According to ML-r²SCAN, Ni₂BiZn₅ (I4/mmm, No. 139) has a volume-specific absorption cross-section σ_abs/V of a small sphere in H₂O (400–700 nm) of 13.5 μm²/μm³.